Estimated by a model fitted to DFT

Formula  System  Functional  Result
silicon  oxygen–chlorine defect pair (O(i)–Cl(Si))  ML-estimated HSE06  binding energy (positive if they attract) (Cl_Si(+2) + O_i(0) → Cl_Si–O_i(+2)) 0.64 eV
tetragonal strontium titanate  magnesium–boron defect pair (Mg(Sr)–B(Ti))  ML-predicted HSE06  binding energy (positive if they attract) (B_Ti(0) + Mg_Sr(0) → B_Ti–Mg_Sr(0)) 0.03 eV